Surrogate-model predictions

[ML-predicted HSE] 4H-carborundum, Ga–H defect pair (Ga_Si–H_C): association energy for (Ga_Si–H_C)^{0} from Ga_Si^{-} + H_C^{+} (positive if bound) = 1.25 eV
[ML-HSE] HfO2 (hafnium(IV) oxide) (Pca21, no. 29), Nb–Si defect pair (Nb_Hf–Si_Hf): association energy for (Nb_Hf–Si_Hf)^{2-} from Nb_Hf^{-} + Si_Hf^{-} (positive if bound) = 0.05 eV